A fitted model's guesses (not first-principles results).

Rb2Mg3Te4 in C2 by ML-r2SCAN → clamped-ion permittivity ε∞ computed with the r2SCAN functional 4.44
ScSiS4 in Pc by ML-r2SCAN and PBEsol+U → ion-clamped dielectric constant 6.25
Ba2MgSe3 in Pnma by ML-r2SCAN → clamped-ion permittivity ε∞ computed with the r2SCAN functional 5.01
NaAlGeSe4 in I-4 by ML-r2SCAN → clamped-ion permittivity ε∞ computed with the r2SCAN functional 5.13
TiSn(BO3)2 in R-3 by ML-HSE06 → ion-clamped dielectric constant 4.57
Sc(VO)2(PO4)2 in P21/c by ML-r2SCAN+U and HSE06 → ion-clamped dielectric constant 3.60
ZrTi3O8 in C222 by ML-r2SCAN → clamped-ion permittivity ε∞ computed with the r2SCAN functional 5.42
Sr21Hf5TiN22 in Cmc21 by ML-r2SCAN → ion-clamped dielectric constant 5.38
SrCaSbF in P63mc by ML-HSE06 → ion-clamped dielectric constant 6.14
MgTi2O5 (magnesium dititanate) in Cmcm by ML-r2SCAN → clamped-ion permittivity ε∞ computed with the r2SCAN functional 4.57
Pr7InNb8O32 in C2 by ML-r2SCAN → ion-clamped dielectric constant 4.58
Sr2B2O5 in P21/c by ML-HSE06 → ion-clamped dielectric constant 2.63
Ta(H2PO4)2·2H2O in P21/c by ML-HSE06 → ion-clamped dielectric constant 2.57
BaCuSbSe3 in Pbam by ML-HSE06 → ion-clamped dielectric constant 8.9
SrAg2SiSe4 in P-1 by ML-HSE06 → ion-clamped dielectric constant 6.31
Ca5Te4O in P3m1 by ML-HSE06 → ion-clamped dielectric constant 4.86